According to ML-r²SCAN+rVV10 with HSE06 band edges, S vacancy in Sr2GeS4 (P-1) (in the growth that favours it most) (remark: further charges may be stable) has a defect formation energy at mid-gap of 1.16 eV.